B vacancy migration in hafnium monoboride (HfB) in Pnma (path: the easiest) was studied in ML-r²SCAN on a learned potential's paths, where its migration barrier E_m equals 2.19 eV.

Migration of the Ni interstitial in Ta7Ru6Ni8 in P6/m (path: the easiest) was studied in ML-r²SCAN on a learned potential's paths, where its migration barrier E_m equals 0.72 eV.

Within ML-HSE06 on a learned potential's paths, Tl vacancy migration in Tl3TaO4 in I-43m (ion charge: 1, path: the easiest) is found to have a migration barrier E_m of 0.18 eV.

Within ML-HSE06 on a learned potential's paths, Al migration by the interstitial mechanism in Al9B3As12P2 in P-43m (charge: 3, path: the easiest) is found to have a migration barrier E_m of 1.00 eV.

Se migration by the interstitial mechanism in HgSe in P63mc (path: the easiest) was studied in ML-r²SCAN on a learned potential's paths, where its migration barrier E_m equals 0.16 eV.

Migration of the Cd interstitial in Cd2OSe in I-42d (ion charge: 2, path: the easiest) was studied in ML-HSE06 on a learned potential's paths, where its migration barrier E_m equals 0.31 eV.

Within ML-HSE06 on a learned potential's paths, Tl vacancy migration in RbTlCr2O8 in P-3 (ion charge: 2, path: the easiest) is found to have a migration barrier E_m of 1.69 eV.

Within ML-r²SCAN on a learned potential's paths, Cs vacancy migration in CsHgSb in I4/mmm (ion charge: 3, path: the easiest) is found to have a migration barrier E_m of 0.42 eV.

Er vacancy migration in PrErO3 in P-4m2 (ion charge: 3, path: the easiest) was studied in ML-HSE06 on a learned potential's paths, where its migration barrier E_m equals 2.65 eV.

Within ML-r²SCAN on a learned potential's paths, Cr vacancy migration in Cr2FeB2 in P4/mbm (path: the easiest) is found to have a migration barrier E_m of 3.06 eV.

Within ML-r²SCAN on a learned potential's paths, Au vacancy migration in HgAu2SnS4 in C2/m (ion charge: 2, path: the easiest) is found to have a migration barrier E_m of 0.98 eV.

Migration of the Zn interstitial in ordered Hg0.25Zn0.75Te in P-43m (ion charge: 2, path: the easiest) was studied in ML-r²SCAN+rVV10 on a learned potential's paths, where its migration barrier E_m equals 0.60 eV.

Within ML-r²SCAN on a learned potential's paths, Cu migration by the interstitial mechanism in Cu3AsSe4 in I-42m (path: the easiest) is found to have a migration barrier E_m of 0.17 eV.

Ge vacancy migration in lanthanum digermanide (LaGe2) in Fddd (path: the easiest) was studied in ML-r²SCAN on a learned potential's paths, where its migration barrier E_m equals 0.27 eV.

Within ML-r²SCAN on a learned potential's paths, Al migration by the interstitial mechanism in BAlP2 in P-4m2 (charge: 3, path: the easiest) is found to have a migration barrier E_m of 1.00 eV.

Co vacancy migration in CoCa in Pmma (path: the easiest) was studied in ML-r²SCAN on a learned potential's paths, where its migration barrier E_m equals 1.06 eV.

Within ML-r²SCAN on a learned potential's paths, migration of the O interstitial in SrGd2O6 in P-31m (path: the easiest) is found to have a migration barrier E_m of 1.16 eV.

O vacancy migration in cubic double perovskite barium holmium tantalate (ion charge: -2, path: the easiest) was studied in ML-HSE06 on a learned potential's paths, where its migration barrier E_m equals 0.76 eV.

Within ML-HSE06 on a learned potential's paths, Sr migration by the vacancy mechanism in SrSnSi3O9 in P-6c2 (charge: 2, path: the easiest) is found to have a migration barrier E_m of 1.81 eV.

O vacancy migration in CaCdTi2O6 in R3 (ion charge: -2, path: the easiest) was studied in ML-HSE06 on a learned potential's paths, where its migration barrier E_m equals 0.69 eV.

Migration of the S interstitial in AgBiOS in P4/nmm (ion charge: 2, path: the easiest) was studied in ML-HSE06 on a learned potential's paths, where its migration barrier E_m equals 0.34 eV.

Within ML-HSE06 on a learned potential's paths, Ag vacancy migration in chalcopyrite silver gallium telluride (ion charge: 1, path: the easiest) is found to have a migration barrier E_m of 0.62 eV.

Migration of the Cs interstitial in Cs7SmP8H14O32 in P21 (ion charge: 1, path: the easiest) was studied in ML-HSE06 on a learned potential's paths, where its migration barrier E_m equals 0.61 eV.

Within ML-r²SCAN on a learned potential's paths, Bi migration by the vacancy mechanism in Bi2W2O9 in P-1 (charge: 3, path: the easiest) is found to have a migration barrier E_m of 2.08 eV.